Estimates for ideal, clean interfaces

We ran surrogate r2SCAN+rVV10 on KZnF3(100)/HgCdTe2(001) [zincblende (100)] and found that its work of separation is 0.37 J/m².
We ran surrogate r2SCAN+rVV10 on Pm-3m Sc3InN(110) on P63/mmc K3Bi(0001) (remark: this method failed a lab check: work of separation) and found that its work of separation is 0.85 J/m².
We ran surrogate r2SCAN+rVV10 on Pt2Si(100)/HfO2(010) [Pbca] (remark: this method failed a lab check: work of separation) and found that its work of separation is 1.25 J/m².
When Ti3Al(0001)/BaAg2(011) is calculated with surrogate r2SCAN+rVV10, the work of separation is 1.93 J/m².